Estimates, from a fitted model

Each compound, then its ML-estimated formation energy [eV/atom]
Cs<sub>2</sub>HF<sub>3</sub> -2.58
Eu<sub>2</sub>O<sub>2</sub>(SeO<sub>4</sub>) -2.42
LiCdCl<sub>3</sub> -1.64
Gd6PtCl10 -2.24
HfSb -0.73
RbAlH<sub>4</sub> -0.29
triclinic KP<sub>15</sub> (P-1) -0.12
Cs2SO3 -1.94
TbGa<sub>4</sub>BrO<sub>7</sub> -2.48
HSeN 0.24
YbNi -0.34
Tm<sub>2</sub>ZnSiAs<sub>4</sub> -0.84
monoclinic LuZrF<sub>7</sub> (P2<sub>1</sub>) -4.15
Cd<sub>2</sub>AlF<sub>6</sub> -2.92
Cs<sub>2</sub>CaI<sub>4</sub> -1.84
Ba<sub>2</sub>ZrGeO<sub>6</sub> -3.16
Ho2W4O11 -2.65
Ti0.4La0.6H1.5 -0.59
HfMg<sub>2</sub> -0.01
Rb(CuS)<sub>2</sub> -0.69
TlAg<sub>2</sub>Se<sub>2</sub> -0.18
Ir<sub>2</sub>SeO<sub>5</sub> -0.81
La<sub>3</sub>CrP<sub>4</sub> -1.38
La5Al4 -0.44